Machine-learning estimates, not calculations

When Ga_In–Te_O in cubic In2O3 is calculated with ML-predicted HSE06, the binding energy for Ga_In (q = 0) + Te_O (q = 0) ⇌ (Ga_In-Te_O) (q = 0) (energy cost of separating the pair) is 0.71 eV.
When Mg on Si's site next to interstitial N in 4H-SiC (P63mc) is calculated with ML-predicted HSE06, the binding energy for Fermi energy at the conduction band edge (energy cost of separating the pair) is -0.56 eV.
We ran ML-HSE06 on Ca on Al's site next to Zn on Al's site in α-Al2O3 (R-3c) and found that its binding energy for neutral defects (energy cost of separating the pair) is 0.58 eV.
We ran ML-HSE06 on Sn_Hf–Na_i in monoclinic HfO2 (#14) and found that its binding energy for Sn_Hf (q = -2) + Na_i (q = +1) ⇌ (Sn_Hf-Na_i) (q = -1) (energy cost of separating the pair) is 0.75 eV.
When P_Ge–Co_i in zinc blende SiGe (alloy in an ordered configuration) is calculated with ML-HSE06, the binding energy for Fermi energy at the conduction band edge (energy cost of separating the pair) is 0.34 eV.
When F_N–Ga_N in GaN is calculated with surrogate HSE06, the binding energy for F_N (q = +2) + Ga_N (q = +1) ⇌ (F_N-Ga_N) (q = +3) (energy cost of separating the pair) is -0.47 eV.
We ran ML-estimated HSE06 on Li_Ga–Co_i in monoclinic Ga2O3 and found that its binding energy for Li_Ga (q = -2) + Co_i (q = +1) ⇌ (Li_Ga-Co_i) (q = -1) (energy cost of separating the pair) is 1.58 eV.
When Ga on Zr's site next to interstitial Cr in monoclinic ZrO2 (P21/c) is calculated with estimated HSE06, the binding energy for neutral defects (energy cost of separating the pair) is 4.08 eV.